# Neural-network predictions for materials that may not exist (not first-principles results)

Task: estimate the ML-r²SCAN+rVV10 result for the YGe3(010)/SrTiO3(100) interface (remark: this method failed a lab check).
Answer: interfacial work of separation 2.48 J m⁻²

Q: What does ML-r2SCAN give for MoIr3/InGaAs2(110)?
A: The interfacial energy σ is 1.26 J m⁻².

Q: What does ML-r²SCAN+rVV10 give for C12H13BrO2 [C2/m]?
A: The formation energy is -0.16 eV atom⁻¹.

Task: estimate the ML-r2SCAN result for SiO2/HfO2 (amorphous, dipole layer: V oxide) (remark: a learned potential made the glass; this method failed a lab check; the HfO2 is largely crystalline).
Answer: Vth change -0.233 V